Estimates, from a fitted model

For each compound: ML-estimated energy gap [eV]; ML-estimated dielectric constant; ML-estimated Vickers hardness [GPa]
Cu0.05Co0.95O 2.60 15.4 5.9
Cu1.92O0.78V0.03N0.27 2.04 9.0 2.63
NaCdBr3 4.10 9.2 0.379
BiFe0.94Ni0.06O3 2.27 40.3 4.97
KSb2I0.3Cl2.7O13 (space group Ima2) 4.51 7.7 1.72
Sn0.78Ge0.22S 1.27 28.9 0.98
Ba3Bi2SnSe8 (space group Pnma) 0.81 40.1 1.36
K4Si3GeCO12 6.07 6.2 3.67
Li0.2Zn1.2Ga0.8Ge0.8N3 2.95 10.1 12.7
Li3Al0.98In0.02P2 2.62 11.9 5.4
YAgS2 2.59 14.1 1.78
Ca1.6Sr0.4CdP2 1.87 16.2 4.27
BaTi0.42Zr0.58O3 3.38 88 9.8
SrMo3FeO8 0.85 15.8 8.4
RbGeSb0.02Bi0.98S4 1.99 19.7 1.11
Li2MnWO6 2.29 20.4 6.6
EuCo2Si0.75Ge0.25S4 1.27 14.5 4.17
Ca3V4Cr6As6O31 1.67 10.6 7.4
ScSBrO3 4.25 7.7 2.84
Na2.75K0.25Sb 1.11 12.4 1.35
Tl2Cu2GeS4 1.80 16.9 1.87
Ba3Zr2Te7 0.28 33.5 1.60
Sr2YFe3S8 0.64 18.6 3.06
Sr3Si2H4O9 6.67 8.3 4.00
LaCuMoAsO4 1.17 20.4 5.7
Dy2YInO6 4.42 13.0 8.7
Cu0.665Ga0.5969Al0.0381Ge0.36S2 2.30 9.6 4.48
CsLa(MoO3)2 0.86 19.5 8.3
CaIn2Se4 2.16 13.5 1.67
EuS4SiTl2 1.98 17.7 1.32
Ni0.28Cu1.72O (space group Pn-3m) 2.34 7.7 2.50
Er2Ag2GeS6 2.40 13.3 3.06